crystal & functional & remark & Schottky barrier to the conduction band [eV] \\
\hline
Rh(111) contact to single-layer WSSe (Se side down) & ML-r2SCAN+rVV10 with HSE06 band edges & this method failed a lab check & 1.14 \\
TiN(110) contact to single-layer MoSSe (S side down) & ML-r2SCAN+rVV10 with HSE06 band edges & this method failed a lab check & 0.31 \\
monolayer Bi2Se3 on VTe2 & ML-r2SCAN+rVV10 with HSE06 band edges & this method failed a lab check & -0.43 \\
monolayer SnSe2 on Nb2CS2 & ML-r2SCAN+rVV10 with HSE06 band edges & this method failed a lab check & 0.64 \\
VS2 contact to single-layer GaTe & ML-r2SCAN+rVV10 with HSE06 band edges & this method failed a lab check & 1.61 \\
monolayer WSe2 on Pt(100) & ML-r2SCAN+rVV10 with HSE06 band edges & this method failed a lab check & 1.10 \\
ZrSiS contact to single-layer MoSSe (S side down) & ML-r2SCAN+rVV10 with HSE06 band edges & this method failed a lab check & 0.55 \\
monolayer ZrSe2 on Rh(111) & ML-r2SCAN+rVV10 with HSE06 band edges & this method failed a lab check & 0.41 \\
Re(0001) contact to single-layer WSi2N4 & ML-r2SCAN+rVV10 with HSE06 band edges & this method failed a lab check & 0.88 \\
monolayer h-BN on Sb(0001) & ML-r2SCAN+rVV10 with HSE06 band edges & this method failed a lab check & 3.09 \\
ZrSiSe contact to single-layer MoSSe (Se side down) & ML-r2SCAN+rVV10 with HSE06 band edges & this method failed a lab check & 1.35 \\
monolayer phosphorene on Rh(110) & ML-r2SCAN+rVV10 with HSE06 band edges & this method failed a lab check & 0.62 \\
Au(111) contact to single-layer SnO & ML-r2SCAN+rVV10 with HSE06 band edges & this method failed a lab check & 1.49 \\
Re(10-10) contact to single-layer PdSe2 & ML-r2SCAN+rVV10 with HSE06 band edges & this method failed a lab check & 1.26 \\
CoSi2(111) contact to single-layer h-BN & ML-r2SCAN+rVV10 with HSE06 band edges & this method failed a lab check & 3.82 \\
monolayer WSe2 on Mo(110) & ML-r2SCAN+rVV10 with HSE06 band edges & this method failed a lab check & 0.74 \\